README: all listed values are machine-learned estimates of what the stated method would give and should not be cited as calculations or measurements. Some random noise has been added.

Density functional theory with surrogate r2SCAN puts the interface segregation energy for interstitial Cr placed at the CaBi2-on-Si(001) interface (remark: an idealized interface) at about -0.76 eV.
For the bulk-to-interface segregation energy for a single Bi atom replacing Si at the boundary between Si(111) and a film of NbCr2 (relaxed from COD 1524739) (remark: an idealized interface), the surrogate r2SCAN value is -0.7 eV.
The energy of segregation (dopant at the optimal interface site minus dopant in the semiconductor) obtained with surrogate r2SCAN for Ti3Cu4 on Si(110) with a single In atom replacing Si at the interface (remark: an idealized interface) is about -1.69 eV.
According to surrogate r2SCAN, the best-site segregation energy for the La2Ni3 (relaxed from COD 1540869)/Si(110) interface with substitutional B (remark: an idealized interface) equals about -0.34 eV.
Evaluating the interface segregation energy (lowest-energy interface site minus semiconductor bulk site) for an extra Sc atom between lattice sites located at the Si(111)/TiAl3 boundary (remark: an idealized interface) with surrogate r2SCAN gives -2.1 eV.
For substitutional Sn on the Ge site at an interface site in the Rh2Ge/Ge(111) stack (remark: an idealized interface), the segregation energy (final minus initial energy as the dopant leaves the semiconductor interior for the best interface site) expected from surrogate r2SCAN is about -0.6 eV.
Going by surrogate r2SCAN, the energy of segregation (dopant at the optimal interface site minus dopant in the semiconductor) for one Mn atom in an interstitial position located at the SiGe(001)/TiSi boundary (remark: an idealized interface) should be -3.4 eV.
If surrogate r2SCAN is used for interstitial F at an interface site in the amorphous Y0.8Sr0.2O1.4/Si(001) stack (remark: an idealized interface; a learned potential made the glass), the resulting best-site segregation energy is about -1.8 eV.
